{"compound": "Pb0.5Ba0.5SnO3/CaZrO3 heterojunction on SrTiO3(001)", "method": "an ML model of a dielectric-dependent hybrid + SOC", "remark": "this method failed a lab check", "conduction band discontinuity ΔE_c (positive if higher in CaZrO3) [eV]": 2.51}
{"compound": "β-In0.5Al1.5O3/β-Ga0.5Al1.5O3 heterojunction on β-Al1.5Ga0.5O3(010)", "method": "an ML model of a dielectric-dependent hybrid + SOC", "remark": "this method failed a lab check", "conduction band discontinuity ΔE_c (positive if higher in β-Al1.5Ga0.5O3) [eV]": 0.86}
{"compound": "β-AlGaO3/β-AlGa0.5In0.5O3 heterojunction on β-Al0.25Ga1.75O3(010)", "method": "an ML model of a dielectric-dependent hybrid + SOC", "remark": "this method failed a lab check", "conduction band discontinuity ΔE_c (positive if higher in β-AlIn0.5Ga0.5O3) [eV]": -1.12}
{"compound": "LaInO3/BiInO3 heterojunction on La0.5Bi0.5Ga0.75Sc0.25O3(001)", "method": "an ML model of a dielectric-dependent hybrid + SOC", "remark": "this method failed a lab check", "conduction band discontinuity ΔE_c (positive if higher in BiInO3) [eV]": -0.75}
{"compound": "β-Al0.25In0.25Ga1.5O3/β-AlGa0.75In0.25O3 heterojunction on β-AlGaO3(−201)", "method": "an ML model of a dielectric-dependent hybrid + SOC", "remark": "this method failed a lab check", "conduction band discontinuity ΔE_c (positive if higher in β-AlIn0.25Ga0.75O3) [eV]": 0.54}
{"compound": "β-Ga1.5In0.5O3/β-Ga1.25Al0.75O3 heterojunction on β-AlGaO3(010)", "method": "an ML model of a dielectric-dependent hybrid + SOC", "remark": "this method failed a lab check", "conduction band discontinuity ΔE_c (positive if higher in β-Al0.75Ga1.25O3) [eV]": 1.42}
{"compound": "β-Ga1.25Al0.75O3/β-Al1.25In0.25Ga0.5O3 heterojunction on β-Al0.25In0.25Ga1.5O3(010)", "method": "an ML model of a dielectric-dependent hybrid + SOC", "remark": "this method failed a lab check", "conduction band discontinuity ΔE_c (positive if higher in β-Al1.25In0.25Ga0.5O3) [eV]": 0.00}
{"compound": "PbSnO3/La0.5Bi0.5ScO3 on La0.5Y0.5Al0.25Lu0.75O3(001)", "method": "an ML model of a dielectric-dependent hybrid + SOC", "remark": "this method failed a lab check", "conduction band discontinuity ΔE_c (positive if higher in La0.5Bi0.5ScO3) [eV]": 0.96}
{"compound": "Bi0.5La0.5ScO3/NaSb0.5Ta0.5O3 heterojunction on GdAlS3(001)", "method": "an ML model of a dielectric-dependent hybrid + SOC", "remark": "this method failed a lab check", "conduction band discontinuity ΔE_c (positive if higher in NaTa0.5Sb0.5O3) [eV]": 0.21}
{"compound": "β-In0.5Al0.5GaO3/β-Ga0.5Al1.5O3 heterojunction on β-Al0.5In0.5GaO3(010)", "method": "an ML model of a dielectric-dependent hybrid + SOC", "remark": "this method failed a lab check", "conduction band discontinuity ΔE_c (positive if higher in β-Al1.5Ga0.5O3) [eV]": 1.35}
{"compound": "PbTi0.25Sn0.75O3/CaSnO3 heterojunction on SrTiO3(001)", "method": "an ML model of a dielectric-dependent hybrid + SOC", "remark": "this method failed a lab check", "conduction band discontinuity ΔE_c (positive if higher in CaSnO3) [eV]": 0.43}
{"compound": "La0.5Bi0.5Lu0.5Y0.5O3/KNbO3 heterojunction on KNbO3(001)", "method": "an ML model of a dielectric-dependent hybrid + SOC", "remark": "this method failed a lab check", "conduction band discontinuity ΔE_c (positive if higher in KNbO3) [eV]": -2.03}
{"compound": "PbZrO3/Ca0.5Ba0.5ZrO3 heterojunction on KTa0.25Nb0.75O3(001)", "method": "an ML model of a dielectric-dependent hybrid + SOC", "remark": "this method failed a lab check", "conduction band discontinuity ΔE_c (positive if higher in Ba0.5Ca0.5ZrO3) [eV]": 1.21}
{"compound": "SrSnO3/K0.5Ag0.5Ta0.75Sb0.25O3 heterojunction on SrTiO3(001)", "method": "an ML model of a dielectric-dependent hybrid + SOC", "remark": "this method failed a lab check", "conduction band discontinuity ΔE_c (positive if higher in K0.5Ag0.5Ta0.75Sb0.25O3) [eV]": -0.23}
{"compound": "PbTi0.25Zr0.75O3/LaInO3 heterojunction on Y0.5Bi0.5Ga0.75Lu0.25O3(001)", "method": "an ML model of a dielectric-dependent hybrid + SOC", "remark": "this method failed a lab check", "conduction band discontinuity ΔE_c (positive if higher in LaInO3) [eV]": 1.17}
{"compound": "β-In0.5Al1.5O3/β-Ga1.25Al0.75O3 heterojunction on β-Al0.5In0.25Ga1.25O3(010)", "method": "an ML model of a dielectric-dependent hybrid + SOC", "remark": "this method failed a lab check", "conduction band discontinuity ΔE_c (positive if higher in β-Al0.75Ga1.25O3) [eV]": -0.06}